the In0.5Ga0.5P/Al0.125Ga0.875As heterojunction, (110) orientation, at the in-plane lattice constant of AlAs0.75P0.25 was studied in ML-HSE06 + SOC (remark: this method failed a lab check), where its valence band offset of the first layer with respect to the second layer equals -0.40 eV.
the In0.4375Al0.5625As/In0.625Al0.375As0.6875P0.3125 heterojunction, (001) orientation, at the in-plane lattice constant of InP was studied in ML-HSE06 + SOC (remark: this method failed a lab check), where its valence band offset of the first layer with respect to the second layer equals 0.01 eV.
the Cd0.9375Mg0.0625S0.5625Te0.4375/In0.1875Al0.25Ga0.5625Sb heterojunction, (001) orientation, at the in-plane lattice constant of InP was studied in ML-HSE06 + SOC (remark: this method failed a lab check), where its valence band offset of the first layer with respect to the second layer equals -1.24 eV.
Within ML-HSE06 + SOC, the GaAs0.6875P0.3125/AlAs0.9375P0.0625 heterojunction, (001) orientation, at the in-plane lattice constant of GaAs (remark: this method failed a lab check) is found to have a valence band offset of the first layer with respect to the second layer of 0.53 eV.
Within ML-HSE06 + SOC, the AlAs0.8125P0.1875/In0.625Al0.125Ga0.25P heterojunction, (001) orientation, at the in-plane lattice constant of GaAs (remark: this method failed a lab check) is found to have a valence band offset of the first layer with respect to the second layer of -0.12 eV.
the Al0.25Ga0.75Sb/In0.125Al0.3125Ga0.5625Sb heterojunction, (001) orientation, at the in-plane lattice constant of InP was studied in ML-HSE06 + SOC (remark: this method failed a lab check), where its valence band offset of the first layer with respect to the second layer equals -0.02 eV.
Within ML-HSE06 + SOC, the In0.9375Al0.0625As0.5625P0.4375/Zn0.6875Cd0.3125S0.25Te0.75 heterojunction, (001) orientation, at the in-plane lattice constant of AlAs (remark: this method failed a lab check) is found to have a valence band offset of the first layer with respect to the second layer of -0.10 eV.
Al0.125Ga0.875As/Al0.5625Ga0.4375As on In0.25Ga0.75As(001) was studied in ML-HSE06 + SOC (remark: this method failed a lab check), where its valence band offset of the first layer with respect to the second layer equals 0.26 eV.
Within ML-HSE06 + SOC, the Al0.625Ga0.375As0.125P0.875/GaAs0.625P0.375 heterojunction, (001) orientation, at the in-plane lattice constant of AlAs (remark: this method failed a lab check) is found to have a valence band offset of the first layer with respect to the second layer of -0.51 eV.
the In0.0625Ga0.9375As0.9375P0.0625/Al0.6875Ga0.3125As heterojunction, (001) orientation, at the in-plane lattice constant of AlAs was studied in ML-HSE06 + SOC (remark: this method failed a lab check), where its valence band offset of the first layer with respect to the second layer equals 0.40 eV.
In0.25Al0.75As0.6875P0.3125/Zn0.0625Cd0.3125Mg0.625Se on InP(001) was studied in ML-HSE06 + SOC (remark: this method failed a lab check), where its valence band offset of the first layer with respect to the second layer equals 1.07 eV.
the In0.5Ga0.5As0.0625Sb0.9375/In0.375Al0.625As0.625Sb0.375 heterojunction, (001) orientation, at the in-plane lattice constant of InAs was studied in ML-HSE06 + SOC (remark: this method failed a lab check), where its valence band offset of the first layer with respect to the second layer equals 0.67 eV.
the InAs0.125P0.875/Zn0.25Hg0.1875Mg0.5625S heterojunction, (001) orientation, at the in-plane lattice constant of GaAs was studied in ML-HSE06 + SOC (remark: this method failed a lab check), where its valence band offset of the first layer with respect to the second layer equals 1.50 eV.
Within ML-HSE06 + SOC, the ZnS0.6875Te0.3125/In0.25Al0.5625Ga0.1875As heterojunction, (001) orientation, at the in-plane lattice constant of ZnSe (remark: this method failed a lab check) is found to have a valence band offset of the first layer with respect to the second layer of -0.38 eV.
the Al0.875Ga0.125As/In0.125Ga0.875As0.875Sb0.125 heterojunction, (001) orientation, at the in-plane lattice constant of Zn0.8125Mg0.1875Se was studied in ML-HSE06 + SOC (remark: this method failed a lab check), where its valence band offset of the first layer with respect to the second layer equals -0.74 eV.
Within ML-HSE06 + SOC, the InAs0.0625P0.9375/In0.25Al0.75As heterojunction, (001) orientation, at the in-plane lattice constant of InP (remark: this method failed a lab check) is found to have a valence band offset of the first layer with respect to the second layer of -0.09 eV.
the Al0.4375Ga0.5625N/In0.0625Al0.9375N heterojunction, (0001) orientation, at the in-plane lattice constant of GaN was studied in ML-HSE06 + SOC (remark: this method failed a lab check), where its valence band offset of the first layer with respect to the second layer equals 0.24 eV.
Within ML-HSE06 + SOC, the InP/AlAs0.0625Sb0.9375 heterojunction, (110) orientation, at the in-plane lattice constant of InP (remark: this method failed a lab check) is found to have a valence band offset of the first layer with respect to the second layer of -0.90 eV.
Within ML-HSE06 + SOC, the In0.125Ga0.875As/Al0.25Ga0.75P0.6875Sb0.3125 heterojunction, (001) orientation, at the in-plane lattice constant of GaAs (remark: this method failed a lab check) is found to have a valence band offset of the first layer with respect to the second layer of -0.01 eV.
the Al0.8125Ga0.1875As0.875Sb0.125/In0.5625Al0.4375P heterojunction, (110) orientation, at the in-plane lattice constant of GaAs was studied in ML-HSE06 + SOC (remark: this method failed a lab check), where its valence band offset of the first layer with respect to the second layer equals 0.52 eV.
the AlAs0.25P0.6875Sb0.0625/AlAs0.125P0.875 heterojunction, (001) orientation, at the in-plane lattice constant of InP was studied in ML-HSE06 + SOC (remark: this method failed a lab check), where its valence band offset of the first layer with respect to the second layer equals 0.20 eV.
Ge0.875Sn0.125/Si0.8125Ge0.1875 on Si0.59Ge0.41(001) was studied in ML-HSE06 + SOC (remark: this method failed a lab check), where its valence band offset of the first layer with respect to the second layer equals 1.01 eV.
the In0.4375Al0.5625As0.25Sb0.75/AlSb heterojunction, (001) orientation, at the in-plane lattice constant of InP0.5625Sb0.4375 was studied in ML-HSE06 + SOC (remark: this method failed a lab check), where its valence band offset of the first layer with respect to the second layer equals 0.11 eV.
the Cd0.125Zn0.875O/Al0.5Ga0.5N heterojunction, (0001) orientation, at the in-plane lattice constant of GaN was studied in ML-HSE06 + SOC (remark: this method failed a lab check), where its valence band offset of the first layer with respect to the second layer equals 0.50 eV.
Within ML-HSE06 + SOC, the Zn0.4375Mg0.5625S0.5625Te0.4375/In0.3125Al0.5Ga0.1875As heterojunction, (001) orientation, at the in-plane lattice constant of InP (remark: this method failed a lab check) is found to have a valence band offset of the first layer with respect to the second layer of -0.59 eV.
Within ML-HSE06 + SOC, the Al0.9375Ga0.0625As0.5P0.5/In0.375Al0.625As heterojunction, (001) orientation, at the in-plane lattice constant of GaP (remark: this method failed a lab check) is found to have a valence band offset of the first layer with respect to the second layer of -0.67 eV.
the CdS0.375Se0.5625Te0.0625/Zn0.75Hg0.25S0.125Te0.875 heterojunction, (001) orientation, at the in-plane lattice constant of ZnTe was studied in ML-HSE06 + SOC (remark: this method failed a lab check), where its valence band offset of the first layer with respect to the second layer equals -0.83 eV.
AlAs/Hg0.125Zn0.875S0.6875Se0.3125 on GaAs(001) was studied in ML-HSE06 + SOC (remark: this method failed a lab check), where its valence band offset of the first layer with respect to the second layer equals 0.62 eV.
the In0.25Ga0.75Sb/AlSb heterojunction, (110) orientation, at the in-plane lattice constant of AlSb was studied in ML-HSE06 + SOC (remark: this method failed a lab check), where its valence band offset of the first layer with respect to the second layer equals 0.52 eV.
Within ML-HSE06 + SOC, Si0.875Sn0.125/AlAs on GaSb(110) (remark: this method failed a lab check) is found to have a valence band offset of the first layer with respect to the second layer of 0.59 eV.
the Al0.25Ga0.75Sb/GaSb heterojunction, (001) orientation, at the in-plane lattice constant of In0.0625Al0.9375Sb was studied in ML-HSE06 + SOC (remark: this method failed a lab check), where its valence band offset of the first layer with respect to the second layer equals -0.13 eV.
the Si0.0625Ge0.875Sn0.0625/Al0.6875Ga0.3125As0.5625Sb0.4375 heterojunction, (001) orientation, at the in-plane lattice constant of In0.25Al0.75As was studied in ML-HSE06 + SOC (remark: this method failed a lab check), where its valence band offset of the first layer with respect to the second layer equals 0.51 eV.